Dy-Mg-In compound DyMgIn (P-62m, No. 189) by ML-DFT (r2SCAN) => Im ε_inter at ħω = 3 eV 11.9
Y6Si2SeLa3 (C2/m) by ML-DFT (r2SCAN) => Fermi-surface rms average of vF 2.08 ×10⁵ m/s
Ca-Mn-Cu-Au compound CaMn2Cu14Au3 (P1, No. 1) by ML-DFT (r2SCAN) => bulk modulus 127 GPa
(PH4)2MoO4 (C2/m, No. 12) by ML-r2SCAN+rVV10 => second-order elastic constant C11 30 GPa
KScNi4P4Pd4 (R-3m, No. 166) by ML-DFT (r2SCAN) => small-sphere absorption in water over the 700–1350 nm range 6.91 μm²/μm³
MgInScTe4 (I-4) by ML-r2SCAN and r2SCAN+rVV10 => highest infrared-active longitudinal optical mode frequency 277 1/cm
scandium zinc arsenide (ScZn4As12) (Im-3, No. 204) by ML-DFT (r2SCAN) => Im ε_inter at ħω = 1.25 eV 12.6
ZrTiAl2PtAu4 (P3m1) by ML-DFT (r2SCAN) => Young's modulus E 135 GPa